Estimates from a network trained on simulations for known or invented materials (not first-principles results):

[ML-r2SCAN+rVV10 with HSE06 band edges] silicon carbide (100) (F-43m) grown on barium telluride (100): VBO (SiC − BaTe) = -0.05 eV
[ML-r2SCAN+rVV10 with HSE06 band edges] ruthenium diphosphide (101) grown on K2MgH4(001): VBO (RuP2 − K2MgH4) = 1.73 eV
[ML-r2SCAN+rVV10 with HSE06 band edges] Pm-3m Sr3BiN(110) on P4mm BaTiO3(100): VBO (Sr3BiN − BaTiO3) = 3.18 eV
[ML-r2SCAN+rVV10 with HSE06 band edges] AlInP2(100) [zincblende (110)] grown on Al5C3N(0001), lattice match 2: VBO (AlInP2 − Al5C3N) = 0.02 eV